ML estimates for real and hypothetical materials:

We ran ML-r²SCAN+U on the (01-12) surface of MgF2 (P3121) and found that its specific surface energy is 0.72 J m-2.
When sodium antimonate/potassium tantalate, pseudomorphic on KTaO$_{3}$(001) is calculated with an ML model of a dielectric-dependent hybrid + spin-orbit coupling (remark: this method failed a lab check), the E$_{v}$(NaSbO$_{3}$) - E$_{v}$(KTaO$_{3}$) is -0.33 eV.
We ran ML-r²SCAN+rVV10 with HSE06 band edges on Ga on Ge's site in BaGeSiS4 (P21/m) (in the growth that favours it most) (remark: further charges may be stable) and found that its formation energy with the Fermi level at midgap is 1.08 eV.
When the germanium(111)/Mg$_{2}$La interface is calculated with ML-r²SCAN with HSE06 band edges (remark: this method failed a lab check), the Schottky barrier height for electrons is 0.45 eV.
When Ga3 Ni1 Sc2 (#123) is calculated with ML-DFT-r2SCAN, the bulk modulus B is 101 GPa.
We ran ML-DFT-r2SCAN on Cu2 Mg6 Mo3 N5 (#12) and found that its bulk modulus B is 136 GPa.
When a film of cobalt(0001) on silicon nitride (10$\bar{1}$0) (α-silicon nitride structure) is calculated with ML-r²SCAN+rVV10 (remark: this method failed a lab check), the interfacial cleavage energy is 2.51 J m-2.
We ran ML-DFT-HSE06 on Bi2 Ga3 La5 O5 (#55) and found that its E$_{form}$ is -2.27 eV atom⁻¹.